Within ML-r²SCAN, orthorhombic CuPd2 (Pnma) is found to have a cohesion energy calculated with SO coupling of 4.2 eV/atom.

orthorhombic Al2RhTm (Cmcm) was studied in ML-r²SCAN, where its inverse volume compressibility equals 106 GPa.

Within ML-r2SCAN+rVV10, tetragonal Ag2MgSnTe4 (I-42m) (300 K) is found to have a median lifetime of heat-carrying phonons of 14 ps.

tetragonal Ni16PtZn (I4/mmm) was studied in ML-r²SCAN, where its Poisson's ratio (μ) equals 0.30.